## Ac2B2MoO9 (space group P-1)
ML-r2SCAN meta-GGA results
static dielectric constant: 12.2

## orthorhombic Pd4 Y3 Zn4 (space group Pmn2₁, #31)
ML-r2SCAN meta-GGA results
estimated band gap: 0.00 eV

## Na in Al at 850 K
ML-r2SCAN meta-GGA results
free energy of segregation to grain boundaries: -0.76 eV

## hexagonal Nd1 Pa4 S8 (space group P-6m2, #187), (0001) slab
ML-r2SCAN meta-GGA results
adsorption energy of F by r2SCAN: -2.74 eV

## SnO(001) covered by InGaAs₂(100) [zincblende (110)]
ML-r2SCAN+rVV10 with HSE06 band edges results
valence offset (film less substrate): -0.02 eV

## orthorhombic At1 Ba1 H2 (space group Fmmm, #69)
ML-r2SCAN+rVV10 results
hole mass: 0.94 m_e

## triclinic Au1 Ba1 Te3 Y1 (space group P1, #1)
ML-r2SCAN+rVV10 results
estimated band gap: 0.90 eV

## triclinic Au1 Cs1 I6 (space group P-1, #2)
ML-r2SCAN+rVV10 results
hole mass: 1.16 m_e

## orthorhombic B2 Cr1 Ni5 O10 (space group Pmc2₁, #26)
ML-r2SCAN+U results
estimated band gap: 0.07 eV

## hexagonal C1 Mn1 N2 Si2 (space group P6₃mc, #186), (10-10) slab
ML-r2SCAN meta-GGA results
ionization energy: 4.56 eV

## monoclinic Al1 As1 Hg2 Pt5 Sr1 (space group Pm, #6)
ML-PBEsol with spin–orbit coupling results
phonon-limited resistivity at 300 K: 31.5 μΩ cm

## triclinic Mg4 N4 Zr1 (space group P-1, #2), substitutional C on the N site
ML-HSE06 hybrid DFT results
remark: further charges may be stable
transition level above valence band (0/-1): 1.22 eV

## monoclinic P14 Sr3 (space group P2₁/c, #14), substitutional S on the P site
ML-HSE06 hybrid DFT results
remark: further charges may be stable
transition level above valence band (0/-1): 1.82 eV

## monoclinic Bi1 Cu1 O2 (space group P2₁/m, #11), substitutional Co on the Cu site
ML-HSE06 hybrid DFT results
remark: further charges may be stable
transition level above valence band (+1/0): 1.16 eV

## SrSn(010)/KLaTe₂(01-12) interface
ML-r2SCAN+rVV10 with HSE06 band edges results
remark: this method failed a lab check
electron barrier: 0.14 eV

## Ce(111)–BaWO₄(101) interface
ML-r2SCAN+rVV10 results
remark: this method failed a lab check
work of separation: 0.83 J/m²

## amorphous Bi43As12Te32Se13
ML-r2SCAN meta-GGA results
remark: a learned potential made the glass
static dielectric constant: 36.1

## monoclinic Au1 N1 S1 Si1 (space group C2/c, #15), temperature: 300
ML-r2SCAN meta-GGA results
mean lattice thermal conductivity with one isotope of each element at 300 K by the Boltzmann equation in r2SCAN: 12.9 W/(m K)

## NbFeSb (space group F-43m), W on Sb's site
ML-r2SCAN with HSE06 band edges results
remark: further charges may be stable
transition level above valence band (+1/0): 0.89 eV

## AcYOSe2 (space group P4/nmm), (001) surface
ML-r2SCAN+rVV10 results
ionization energy: 5.55 eV

## stannite CuZn₂GaS₄, substitutional Si on the Ga site
ML-HSE06 hybrid DFT results
remark: further charges may be stable
transition level above valence band (+1/0): 2.54 eV

## amorphous Hf54Al38Ba8 oxynitride with 37% N
ML-r2SCAN with HSE06's shift results
remark: a learned potential made the glass; this method failed a lab check
estimated Tauc gap: 3.74 eV

## NiAl on an InAlP₂(110) substrate
ML-r2SCAN meta-GGA results
interface energy: 1.24 J/m²

## Ti2TaSi2C2 (space group R-3m), (11-23) surface
ML-r2SCAN meta-GGA results
work function: 4.11 eV

## Ba2La2O5 (space group P-3m1)
ML-r2SCAN+rVV10 results
mean electron effective mass: 0.86 m_e

## P4/mmm CoPt(101) on F-43m AlP(110)
ML-r2SCAN+rVV10 results
remark: this method failed a lab check
work of separation: 2.46 J/m²

## P-3m1 SiTe2(0001) on Pnma YF3(010), fit 2
ML-r2SCAN+rVV10 results
remark: this method failed a lab check
work of separation: 0.22 J/m²

## cubic Lu1 Si23 (space group Pm-3n, #223)
ML-r2SCAN meta-GGA results
formation energy: 0.07 eV/atom

## monoclinic O12 Sc2 Ta3 Y1 (space group C2/c, #15)
ML-HSEsol results
static dielectric constant: 23.7

## amorphous Si-Na-Al-O (cation ratio Si:Na:Al = 43:35:22)
ML-r2SCAN with HSE06's shift results
remark: a learned potential made the glass; this method failed a lab check
estimated Tauc gap: 5.78 eV

## rhombohedral Ge5 I2 Ni2 Te8 (space group R-3m, #166)
ML-r2SCAN+rVV10 results
estimated band gap: 0.00 eV

## tetragonal Cu1 Ga1 O3 S1 Sr2 (space group P4/nmm, #129)
ML-r2SCAN meta-GGA results
static dielectric constant: 15.5